Ba8AuSb5 (space group I-4) | ML-HSE06 | predicted band gap 1.16 eV
Ta2Pt3S8 (space group Pbam), Pt interstitial (Pt_{i}) | ML-HSE06 (remark: further charges may be stable) | (+/0) charge transition level above the VBM 0.69 eV
TiP2O7 (space group P21/c) | ML-r2SCAN | hole effective mass 7.4 m_0
Bi(0001) on KMgF3(110) (cubic perovskite structure) | ML-r2SCAN+rVV10 with HSE06 band edges | E_c − E_F at the interface 3.63 eV
YCuSb2 (space group P4/nmm), neutral vacant Y site (Va_{Y}), Y-rich growth conditions | ML-r2SCAN | E_f 3.86 eV
Pt7Cu in contact with 6H-SiC (0001) | ML-r2SCAN | interfacial energy γ -0.77 J m⁻²
(210) Ta2TiCr2Ni4C9 surface (space group F-43m) | ML-r2SCAN | surface formation energy 2.15 J m⁻²
ScGa in contact with Ge (110) | ML-r2SCAN with HSE06 band edges (remark: this method failed a lab check) | E_c − E_F at the interface 0.45 eV
non-crystalline germanium-antimony-tellurium-sulfur (5 at.% Ge, 54 at.% Sb, 27 at.% Te and 14 at.% S) | ML-r2SCAN+rVV10 (remark: a learned potential made the glass) | modulus of elasticity in tension 24.6 GPa
Cs3FeF6 (space group P21/c) | ML-r2SCAN+U | m_e* 48 m_0
junction between Al0.625Ga0.375As0.375Sb0.625 and Al0.5Ga0.5As0.5Sb0.5 on In0.375Al0.625As(001) | ML-HSE06 with spin–orbit coupling (remark: this method failed a lab check) | conduction band offset of the second layer with respect to the first layer 0.02 eV
junction between In0.4375Al0.5625As0.75Sb0.25 and InAlAs (In fraction 0.375) on InP(001) | ML-HSE06 with spin–orbit coupling (remark: this method failed a lab check) | valence band offset of the first layer with respect to the second layer 0.35 eV
non-crystalline Hf15.3Zr14.2La9.8O34.6N26.1 | ML-r2SCAN+rVV10 (remark: a learned potential made the glass) | dens. 7.32 g/cm³
junction between Ba0.5Sr0.5HfO3 and LaAl0.25Sc0.75O3 on K0.5Ag0.5TaO3(001) | an ML model of a dielectric-dependent hybrid with spin–orbit coupling (remark: this method failed a lab check) | valence band offset of the first layer with respect to the second layer -0.51 eV
Sb2S3 (space group Pnma), substitutional Mo impurity at the Sb site (Mo_{Sb}), Δμ at the growth limit of lowest defect ΔH_f | ML-r2SCAN+rVV10 with HSE06 band edges (remark: further charges may be stable) | formation energy with the Fermi level at midgap 1.44 eV
non-crystalline germanium-tellurium-selenium (8 at.% Ge, 56 at.% Te and 36 at.% Se) | ML-r2SCAN+rVV10 (remark: a learned potential made the glass) | dens. 5.19 g/cm³